Estimated by a model fitted to DFT

Task: estimate the ML-r2SCAN result for Sb on the N site paired with a N vacancy in WC-type TaN.
Answer: kinetic barrier to long-range diffusion 5.19 eV

Task: estimate the ML-HSE06 result for a complex of Cl replacing a Si atom and a H atom at an interstitial site in 3C-SiC (space group F-43m).
Answer: binding energy for E_F pinned at the conduction band's bottom 1.63 eV

Q: What does surrogate HSE06 give for the B interstitial in the +1 charge state in SiO2 (α-quartz)?
A: The activation energy for migration is 1.39 eV.

Task: estimate the ML-HSE06 result for Ge migration by the interstitial mechanism in In2O3 (space group Ia-3) (bixbyite, charge +4).
Answer: migration enthalpy 1.34 eV

Task: estimate the ML-estimated HSE06 result for a single Br atom replacing Ge adjacent to the O_Ge substitutional defect in zinc-blende SiGe (an ordered alloy) (remark: shallow levels aren't counted).
Answer: E(+1/0) − E_VBM 0.95 eV

Task: estimate the ML-predicted HSE06 result for a complex of F on the O site and a Na_i interstitial in monoclinic HfO2 (space group P21/c).
Answer: neutral-state association energy 0.7 eV

Task: estimate the ML-estimated HSE06 result for substitutional As on the Si sublattice next to interstitial Na in c-Si (remark: shallow levels aren't counted).
Answer: +2/0 ionization level above the VBM 0.87 eV

Q: What does estimated r2SCAN give for Ni_int [+1] in AlN (space group P63mc) (wurtzite)?
A: The activation energy for migration is 0.98 eV.

Task: estimate the estimated r2SCAN result for Zr_Be–V_Be pair in the 0 charge state in BeO (wurtzite).
Answer: energy barrier for diffusion (excluding formation) 2.5 eV

Task: estimate the estimated HSE06 result for a vacant N site as a nearest neighbour of Y on the Ga sublattice in wurtzite GaN (remark: shallow levels aren't counted).
Answer: (+1/0) level measured from the valence band maximum 2.7 eV

Task: estimate the surrogate HSE06 result for a V_Al vacancy next to a copper interstitial in B3 AlAs (remark: shallow levels aren't counted).
Answer: thermodynamic charge transition level (-1/-2) from the valence band 0.93 eV

Task: estimate the surrogate r2SCAN result for Ga migration by the interstitial mechanism in ZnSe (space group F-43m) (zinc-blende, charge +3).
Answer: long-range migration barrier 1.22 eV

Q: What does ML-estimated r2SCAN give for migration of interstitial N in GeO2 (space group P42/mnm) (rutile, charge -3)?
A: The activation energy for migration is 1.82 eV.

Q: What does ML-predicted HSE06 give for a Li_i interstitial beside interstitial H in zinc-blende GaSb (remark: shallow levels aren't counted)?
A: The E(+2/0) − E_VBM is 0.1 eV.

Q: What does surrogate HSE06 give for scandium at a hafnium site paired with a V_Hf vacancy in Hf0.5Zr0.5O2 in hafnia's polar orthorhombic form, with Hf and Zr in alternate (001) planes (remark: shallow levels aren't counted)?
A: The 0/-1 thermodynamic level below the CBM is 4.44 eV.

Q: What does ML-HSE06 give for C in place of one Si atom next to a Te_N substitution in β-Si3N4 (remark: shallow levels aren't counted)?
A: The ε(+3/+2) − E_V is 0.26 eV.

Q: What does estimated HSE06 give for the 1NN complex of Al occupying one Ga site with a single La atom replacing In in CuAu-type InGaAs2 (an ordered alloy)?
A: The energy gain upon Al_Ga(0) + La_In(0) → Al_Ga–La_In(0) is -0.04 eV.

Task: estimate the surrogate HSE06 result for Re on Ga's site next to a vacancy of O in β-Ga2O3.
Answer: reaction energy gain for Re_Ga(+1) + v_O(0) → Re_Ga–v_O(+1) 0.19 eV

Task: estimate the surrogate HSE06 result for the C_Zn-Na_i complex in zinc-blende ZnTe (remark: shallow levels aren't counted).
Answer: transition level above valence band (+3/+1) 0.39 eV

Task: estimate the ML-predicted HSE06 result for the B_W-Cl_i complex in 2H-WS2 (space group P63/mmc).
Answer: binding energy (attraction positive) for B_W(-2) + Cl_i(0) → B_W–Cl_i(-2) 2.05 eV

Q: What does estimated HSE06 give for the Mn_i-O_i complex in α-Al2O3?
A: The energy lowering upon pairing, Mn_i(0) + O_i(-2) → Mn_i–O_i(-2) is 0.65 eV.

Task: estimate the ML-estimated HSE06 result for a nearest-neighbor pair of a Nb_Ga substitution and substitutional aluminum on the gallium sublattice in zinc-blende GaP (space group F-43m) (remark: shallow levels aren't counted).
Answer: 0/-1 charge-state transition energy above the VBM 2.1 eV

Q: What does surrogate HSE06 give for mobile interstitial Be [+2] in orthorhombic YF3?
A: The diffusion barrier is 0.86 eV.

Q: What does ML-HSE06 give for the Cu interstitial, q = 0 in tetragonal ZrO2?
A: The hopping barrier for long-range diffusion is 1.38 eV.

Task: estimate the ML-estimated HSE06 result for interstitial Co beside substitutional Ta on the Sn sublattice in rutile SnO2 (remark: shallow levels aren't counted).
Answer: thermodynamic +4/+3 level above the valence band 0.31 eV

Q: What does ML-predicted HSE06 give for Sc at a site normally held by Mg and one S atom in place of a host O atom side by side in rock-salt MgO (remark: shallow levels aren't counted)?
A: The transition level for +1/0 relative to the VBM is 6.07 eV.

Q: What does ML-estimated HSE06 give for Al on the Mo site paired with substitutional Ta on the Mo sublattice in molybdenite (MoS2) (space group P63/mmc)?
A: The binding energy of the -2 complex is -0.46 eV.

Task: estimate the surrogate r2SCAN result for N_int in Co (hcp).
Answer: migration barrier 1.2 eV

Q: What does ML-estimated HSE06 give for Sb on Ga's site next to interstitial Li in zinc-blende GaAs?
A: The binding energy (positive if they attract) (Fermi level at mid-gap) is -0.67 eV.

Task: estimate the ML-estimated r2SCAN result for Sb_int [+1] in bulk 2H-WSe2.
Answer: hopping barrier for long-range diffusion 1.05 eV

Q: What does ML-HSE06 give for Sc replacing a Zn atom beside a F atom occupying an O site in zincite (ZnO)?
A: The binding energy (positive if they attract) (between neutral defects) is -0.66 eV.

Q: What does ML-r2SCAN give for interstitial Ca diffusion in CdTe (space group F-43m) (zinc-blende, charge +2)?
A: The migration barrier is 0.94 eV.